These calculated values have been blurred a little, so none is exact

{"compound": "wurtzite AlN", "system": "single Y atom replacing Al immediately neighbouring the Sc-on-Al substitution", "method": "approximate HSE06", "E(0/-1) − E_VBM [eV]": 5.51}
{"compound": "HfO2", "space_group": "P21/c", "system": "N on interstitial sites with charge +3, monoclinic", "method": "approximate r2SCAN", "kinetic barrier to long-range diffusion (within the (1 0 0) plane) [eV]": 1.7}
{"compound": "Y3Al5O12", "space_group": "Ia-3d", "system": "Sb interstitial in the +5 charge state, garnet", "method": "approximate r2SCAN", "remark": "In r2SCAN a form with the displaced host atom further from the guest, or the host further rearranged, lies up to 0.6 eV below the lowest compact form", "diffusion barrier (in all three dimensions) [eV]": 2.57}
{"compound": "monoclinic ZrO2", "system": "Al_Zr substitutional defect paired with La occupying one Zr site at nearest-neighbour distance", "method": "approximate HSE06", "complex binding energy for total charge -2 [eV]": 0.55}
{"compound": "rutile TiO2", "system": "complex of a missing O atom and a vacancy on the Ti site", "method": "approximate HSE06", "remark": "sensitive to the host's soft mode; the host may rearrange around v_O–v_Ti(+1)", "thermodynamic +1/-2 level above the valence band [eV]": 1.28}
{"compound": "beta-Ga2O3", "space_group": "C2/m", "system": "interstitial lithium beside beryllium replacing a gallium atom", "method": "approximate HSE06", "transition level above valence band (+1/0) [eV]": 0.52}
{"compound": "cubic Sc2O3", "space_group": "Ia-3", "system": "N_O-N_O complex", "method": "approximate HSE06", "thermodynamic +2/+1 level above the valence band [eV]": 2.57}
{"compound": "α-Al2O3", "system": "gallium substituting for aluminum", "method": "approximate HSE06", "+1/0 level below the conduction band minimum [eV]": 7.66}